formula & space group & functional & remark & result \\
\hline
ScCu$_2$Ga on top of 4H-SiC (0001) & - & ML-r2SCAN with HSE06 band edges & this method failed a lab check & n-type Schottky barrier height 1.30 eV \\
O$_6$PtRaTe & P$\bar{3}$1c & ML-r²SCAN & - & predicted bandgap energy 2.64 eV \\
CdCN$_2$ (11$\bar{2}$0)/Rb$_2$O (110), coincidence cell 3 & - & ML-r2SCAN+rVV10 with HSE06 band edges & - & valence band offset ΔE$_v$ (positive if lower in Rb$_2$O) -0.68 eV \\
FFeO$_3$Te & P2$_1$/c & ML-HSE06 & - & high-frequency dielectric constant 4.16 \\